Estimated by a model fitted to DFT

With ML-r²SCAN+rVV10, we obtain for the P-43m Cu3NbSe4(110)/Fd-3m ZnAl2O4(110) interface a work of separation of 1.19 J/m².
Calculations on the Pm-3m TiRu(111)/Pnma GdAlO3(100) interface with ML-r²SCAN+rVV10 (remark: this method failed a lab check: work of separation) yield a work of separation of 2.41 J/m².
Calculations on the Pm-3n W(100)/P2_13 PdGa(100) interface with ML-r²SCAN+rVV10 yield a work of separation of 4.2 J/m².
With ML-r²SCAN+rVV10, we obtain for the Fm-3m Co(111)/Pm-3m HfIr3(100) interface a work of separation of 4.83 J/m².
With ML-r²SCAN+rVV10, we obtain for CoAl(110)/RuB2(210) (ruthenium diboride type) (remark: this method has passed no lab check, and failed one on pairs that react) a work of separation of 3.7 J/m².
With ML-r²SCAN+rVV10, we obtain for the Fm-3m Rh(111)/R-3 ZnSnF6(01-12) interface (remark: this method failed a lab check: work of separation) a work of separation of 0.42 J/m².
Calculations on the Pm-3m YbIn(110)/P-4m2 Ga2AsP(001) [zincblende (100)] interface with ML-r²SCAN+rVV10 (remark: this method failed a lab check: work of separation) yield a work of separation of 1.78 J/m².
Calculations on the P4_12_12 Ti5Si4(101)/I4/mmm Ca4Bi2O(001) interface with ML-r²SCAN+rVV10 (remark: this method failed a lab check: work of separation) yield a work of separation of 1.16 J/m².
With ML-r²SCAN+rVV10, we obtain for P63/mmc Cr2AlC(0001) on Im-3m Ta(110) a work of separation of 5.55 J/m².
Calculations on the Fm-3m Al(111)/Fm-3m LaN(100) interface with ML-r²SCAN+rVV10 (remark: this method failed a lab check: work of separation) yield a work of separation of 1.44 J/m².
With ML-r²SCAN+rVV10, we obtain for the R-3m PdCoO2(0001)/I-42d ZnSnSb2(110) interface (remark: this method failed a lab check: work of separation) a work of separation of 3.01 J/m².
Calculations on the P6/mmm TiB2(0001)/R-3m CuRhO2(11-20) interface with ML-r²SCAN+rVV10 (remark: this method failed a lab check: work of separation) yield a work of separation of 5.93 J/m².